Surrogate-model predictions for possibly hypothetical materials (not first-principles results)

Calculations on a Nb_{Hf} center in HfSiO4 in I4_1/amd with ML-r2SCAN with HSE06 band edges (remark: further charges may be stable) yield a (+/0) donor level above the valence band of 3.72 eV.

With ML-r2SCAN, quasi-harmonic to first order, we obtain for SmAuAg2 in Cmcm a mean linear thermal expansion coefficient at room temperature from r2SCAN of 17.0 ppm/K.